Estimated by a model fitted to DFT

Calculations on Mn on Mo's site next to Si on Mo's site in 2H-MoS2 in P63/mmc with ML-predicted HSE06 (remark: shallow levels aren't counted) yield a transition level above valence band (-1/-2) of 1.26 eV. Calculations on the first-neighbour pair formed by O at a site normally held by P and Ca at a site normally held by Ga in zinc-blende GaP with surrogate HSE06 (remark: shallow levels aren't counted) yield a location of ε(0/-1) above the valence band edge of 1.81 eV. Calculations on interstitial Cr next to interstitial vanadium (V, which isn't a vacancy) in diamond cubic Si in Fd-3m with ML-estimated HSE06 (remark: shallow levels aren't counted) yield a (+1/+2) thermodynamic transition level above the valence band edge of 0.28 eV. With estimated HSE06, we obtain for Re on In's site next to Ti on In's site in bixbyite In2O3 in Ia-3 (remark: shallow levels aren't counted) a ε(+5/+4) referenced to the valence band edge of 1.04 eV. With ML-predicted HSE06, we obtain for a complex of Se on the O site and a vacant O site in monoclinic ZrO2 (remark: shallow levels aren't counted) a +2/+1 level relative to the VBM of 3.99 eV. Calculations on Co at an interstitial site and a single Li interstitial side by side in cuprite Cu2O with estimated HSE06 (remark: shallow levels aren't counted) yield a transition level above valence band (+2/+1) of 0.94 eV. With ML-HSE06, we obtain for the F-on-O substitution as a nearest neighbour of Ta on the Sc sublattice in bixbyite Sc2O3 (remark: shallow levels aren't counted) an energy of the 0/-1 transition above the valence band top of 5.11 eV. With ML-predicted HSE06, we obtain for K on the Al site paired with a Mn_Al substitution in wurtzite AlN in P63mc (remark: shallow levels aren't counted) a ε(-1/-2) referenced to the valence band edge of 2.43 eV. With ML-predicted HSE06, we obtain for Zr at a site normally held by Hf and Se substituting for O on neighbouring sites in polar orthorhombic HfO2 (remark: shallow levels aren't counted) a +4/+2 charge-state transition energy above the VBM of 1.06 eV. Calculations on Bi on Ge's site next to Te on Ge's site in germanium with surrogate HSE06 (remark: shallow levels aren't counted) yield a +3/+1 thermodynamic level (from VBM) of 0.24 eV. With estimated HSE06, we obtain for a complex of a Cu_i interstitial and an extra, interstitial potassium atom in α-Al2O3 (remark: shallow levels aren't counted) a ε(0/-2) referenced to the valence band edge of 8.01 eV. Calculations on a single Ti atom replacing Ga paired with substitutional P on the O site at nearest-neighbour distance in beta-Ga2O3 in C2/m with ML-HSE06 (remark: shallow levels aren't counted) yield a transition level above valence band (0/-1) of 4.13 eV.